| crystal | space group | method | interband imaginary permittivity ε″ at 5 eV |
|---|---|---|---|
| MgTiCu2 | Fm-3m | ML-r2SCAN meta-GGA | 10 |
| monoclinic Ti2Pd2Zn3 | #12 | ML-r2SCAN meta-GGA | 10 |
| cubic MnNiRhGa | #216 | ML-r2SCAN meta-GGA | 8.4 |
| orthorhombic Ta3Rh2Pt3 | #71 | ML-r2SCAN meta-GGA | 12 |
| cubic LaZn4 | #225 | ML-r2SCAN meta-GGA | 7.4 |
| tetragonal ordered VFe4Si0.5Ge0.5 | #123 | ML-r2SCAN meta-GGA | 8.0 |
| orthorhombic LaAg7Zn5 | #44 | ML-r2SCAN meta-GGA | 5.3 |
| orthorhombic Be9Re2Ni6B4C | #63 | ML-r2SCAN meta-GGA | 8.4 |
| hexagonal Cu5Sn6Au5 | #190 | ML-r2SCAN meta-GGA | 5.0 |
| triclinic La4Lu2CrPS6 | #2 | ML-r2SCAN+rVV10 | 5.9 |
| orthorhombic Pt3Hg2Bi2 | #63 | ML-r2SCAN meta-GGA | 6.8 |
| Rh5PdB | P4/mmm | ML-r2SCAN meta-GGA | 5.7 |
| Nb2Pd3Ga | P63/mmc | ML-r2SCAN meta-GGA | 8.4 |
| tetragonal AgAu8 | #139 | ML-r2SCAN meta-GGA | 4.5 |
| tetragonal ordered ZrIn0.8Al0.2 | #123 | ML-r2SCAN meta-GGA | 12 |
| monoclinic Ba24As3PN8 | #8 | ML-r2SCAN meta-GGA | 3.5 |
| trigonal Sc2PtIrB2N2 | #156 | ML-r2SCAN meta-GGA | 7.4 |
| monoclinic Mo3BiPO | #11 | ML-r2SCAN meta-GGA | 10 |
| tetragonal Si8Ru9Rh27S4 | #123 | ML-r2SCAN meta-GGA | 7.3 |
| tetragonal Ta2MgAgO | #123 | ML-r2SCAN meta-GGA | 6.3 |
| tetragonal Mn7Zn8Co16SiB4 | #139 | ML-r2SCAN meta-GGA | 7.8 |
| tetragonal YAu2Zr2 | #139 | ML-r2SCAN meta-GGA | 7.6 |
| cubic Mg3Ag4Al4 | #217 | ML-r2SCAN meta-GGA | 2.4 |
| monoclinic Ta5Ga5Al2 | #12 | ML-r2SCAN meta-GGA | 14 |
| cubic Y2MgAl | #225 | ML-r2SCAN meta-GGA | 4.3 |
| NiN4Sc | Cmmm | ML-r2SCAN meta-GGA | 3.5 |
| triclinic CaPt3P2F2 | #1 | ML-r2SCAN meta-GGA | 5.4 |
| tetragonal CaZn2SrSc | #129 | ML-r2SCAN meta-GGA | 4.3 |
| Ca2N3AgP4 | P-4m2 | ML-r2SCAN meta-GGA | 6.3 |
| orthorhombic Pt2RhZn8 | #71 | ML-r2SCAN meta-GGA | 7.7 |
| cubic MgPtScIr | #216 | ML-r2SCAN meta-GGA | 11 |
| monoclinic Sc2Au4Zn3 | #12 | ML-r2SCAN meta-GGA | 8.0 |